All values below are estimates from a machine-learned model of what the named method would give, not calculations or measurements. Some random noise has been added.

For the pair dissociation energy (energy needed to split the neutral pair into isolated neutral defects) for C substituting for O and one F atom in place of a host O atom on neighbouring sites in α-Al2O3, the ML-predicted HSE06 value is 5.00 eV.
ML-predicted HSE06 | Mn substituting for Hf in the first coordination shell of Al on the Hf sublattice in monoclinic HfO2 | neutral binding energy (referenced to the two isolated neutral defects, positive if pairing is favoured) | about 1.4 eV
According to ML-predicted HSE06, the defect binding energy (pair and separate parts all uncharged, positive means bound) for θ-Al2O3 containing a single Ta interstitial and the Pd interstitial as nearest neighbours equals about 1.19 eV.
System: substitutional Sn on the Cu site paired with an extra Co atom between lattice sites at nearest-neighbour distance in cuprite Cu2O (remark: all defects neutral); functional: ML-predicted HSE06; defect-pair binding energy: 1.3 eV.
